Values estimated by a neural network for known or invented materials

[ML-r²SCAN] Rh3O2 (P4/mmm): ħω_p = 5.21 eV
[ML-r²SCAN] In4Fe4Pd3Pt6 (C2/m): ħω_p = 4.21 eV
[ML-r²SCAN] HfMoTe2Se2 (P-3m1): ħω_p = 1.06 eV
[ML-r²SCAN] W2FeRu6 (C2/m): ħω_p = 3.47 eV
[ML-r²SCAN] V16Cr2Sb2RhW3 (Pm): ħω_p = 2.39 eV
[ML-r²SCAN] PdAuTl2 (P-3m1): ħω_p = 6.58 eV
[ML-r²SCAN] Ta4SiSe5 (C2/m): ħω_p = 2.24 eV
[ML-r2SCAN+rVV10] Nb3Te4Se2 (P-3m1): ħω_p = 1.97 eV
[ML-r2SCAN+U] BiMnCr2O8 (Cmmm): ħω_p = 1.13 eV
[ML-r²SCAN] TaCrSi (Amm2): ħω_p = 1.49 eV
[ML-r²SCAN] Zr2CrAg (I4/mmm): ħω_p = 3.42 eV
[ML-r²SCAN] Y2Re2BCSe (P63mc): ħω_p = 2.79 eV
[ML-r²SCAN] Ti6Pd5Pt (Cmmm): ħω_p = 4.64 eV
[ML-r²SCAN] TiRuRhAu (Pmmm): ħω_p = 4.98 eV
[ML-r2SCAN+rVV10] GeP (I4mm): ħω_p = 8.14 eV
[ML-r²SCAN] TaMoNiB2 (Cmm2): ħω_p = 3.68 eV
[ML-r2SCAN, from the Fermi surface] LaSr2In (C2/m): mean free-carrier plasma frequency ω_pl = 1.69 eV
[ML-r²SCAN] Y3Pd4In2 (P2/m): ħω_p = 3.56 eV
[ML-r2SCAN+rVV10] Sc3AgIrRuO6 (Pmmm): ħω_p = 3.00 eV
[ML-r²SCAN] CoRhAs6 (C2/m): ħω_p = 0.56 eV
[ML-r²SCAN] Ta3NbFe7C7 (Pnnm): ħω_p = 1.75 eV
[ML-r²SCAN] Mg15Ag12Sb3Pt2 (R32): ħω_p = 4.07 eV
[ML-r²SCAN] La6Sc6Fe6Ag (Im-3): ħω_p = 1.89 eV
[ML-r2SCAN+rVV10] Zr8CuHg14Te16 (P4/mmm): ħω_p = 2.43 eV